Estimated by a model fitted to DFT

Within surrogate r²SCAN+rVV10, NdB6(111) [Pm-3m] on top of W(110) [Im-3m] is found to have a work of separation W_sep of 3.46 J m⁻².
Fe(110) on TaN-ended TaN(10−11) (tungsten carbide structure) was studied in surrogate r²SCAN+rVV10 (remark: this method has passed no lab check, and failed one on pairs that react), where its work of separation W_sep equals 4.15 J m⁻².
Y2Ge2O7(001) [P43212] on top of AuBr(001) [P42/ncm] was studied in surrogate r²SCAN+rVV10, where its work of separation W_sep equals 0.28 J m⁻².
Nb(110) [Im-3m] on top of In4Sn3O12(001) [P-1] was studied in surrogate r²SCAN+rVV10 (remark: this method failed a lab check: work of separation), where its work of separation W_sep equals 3.57 J m⁻².